In place of calculations or measurements, all entries below give a machine-learned model's estimate of what the named method would yield. Some random noise has been added.

Q: What is the surrogate HSE06 hybrid DFT binding energy E_b (energy cost of separating the pair) for neutral pair from neutral constituents for a nearest-neighbor V_Ge–Mn_Ge pair in Ge? A: 1.7 eV.
With exchange and correlation described by surrogate HSE06 hybrid DFT, the pair binding energy (neutral pair from neutral constituents, energy released on pairing) for the complex formed by indium at a substitutional site and rhenium at a substitutional site in Si-I is -0.08 eV.
According to surrogate HSE06 hybrid DFT, the binding energy Eb (isolated defects minus complex) for neutral defects for the Hf–C complex (Hf_In–C_Ga) in CuAu-I ordered In0.5Ga0.5As (an ordered alloy) equals about 0.2 eV.
With the surrogate r2SCAN meta-GGA functional, the segregation energy per dopant atom for Ga occupying one Si site placed at the Ca5Ge3-on-Si(001) interface (remark: an idealized interface) works out to -1.0 eV.
In this work, the binding energy (neutral pair from neutral constituents, positive means attraction) for the Sb_Ce-Co_i complex in fluorite CeO2 at the surrogate HSE06 hybrid DFT level is about 2.5 eV.
The entry for P substituting for Ge at the Ge(001) face beneath a layer of Rh (remark: an idealized interface) records the surrogate r2SCAN meta-GGA interfacial segregation energy as about -1.4 eV.
With surrogate HSE06 hybrid DFT, the binding energy Eb for neutral defects (energy cost of separating the pair) for Re on Ge's site next to interstitial Cl in diamond-cubic Ge (Fd-3m) is about 1.1 eV.
Within the surrogate HSE06 hybrid DFT approximation, the binding energy (positive if they attract) (between neutral defects) for a complex of a bismuth substitutional on germanium and a nickel substitutional on germanium (Bi_Ge–Ni_Ge) in zinc-blende Si0.5Ge0.5 (ordered alloy) takes the value 1.4 eV.
The surrogate r2SCAN meta-GGA result for the work of separation (relaxed separated slabs minus the joined interface, per unit area, with the impurity on its preferred side) of the Sb(0001)-on-Ta2O5(100) (B-type pentoxide structure) interface carrying an amount of S equivalent to 1.57 ML (remark: not checked against measurements) is about 0.0 J/m^2.
Evaluating the segregation energy (dopant energy at the best interface site minus that inside the semiconductor) for an extra Ru atom between lattice sites at the plane of contact between Tl (hcp) and Ge(110) (remark: an idealized interface) with surrogate r2SCAN meta-GGA gives -1.2 eV.
The surrogate r2SCAN meta-GGA functional places the interfacial dopant segregation energy for the NiGe/Ge(111) interface with substitutional Mg on the Ge site (remark: an idealized interface) at about -1.7 eV.
Our surrogate r2SCAN meta-GGA estimate of the minimum segregation energy (interface minus semiconductor interior, at the most favourable site) for a single Na interstitial at the a-Al2Ti2O7/Si(001) interface (remark: an idealized interface; a learned potential made the glass) is -3.47 eV.
The surrogate r2SCAN meta-GGA value of the interfacial segregation energy for the CaAg/Ge(001) heterointerface hosting the Nb interstitial (remark: an idealized interface) is about -2.9 eV.
For the association energy for neutral defects (positive means attraction) for Zn on Si's site next to interstitial Sc in zinc-blende SiGe (F-43m, an ordered alloy), the surrogate HSE06 hybrid DFT value is 1.9 eV.
This section concerns interstitial B in the interfacial region of C49-TiSi2 (C49)/Ge(001) (remark: an idealized interface), whose energy of segregation (dopant at the optimal interface site minus dopant in the semiconductor) in surrogate r2SCAN meta-GGA is -2.7 eV.
Question: For PdSi(011) (MnP structure) covered first with 1.3e15 C atoms per square centimetre and then with La(111) (remark: this method has passed no lab check, and failed one on pairs that react), what is the relaxed adhesion energy (work per area to split the interface, minimized over which surface keeps the impurity) in surrogate r²SCAN+rVV10? Answer: about 1.2 J/m^2.
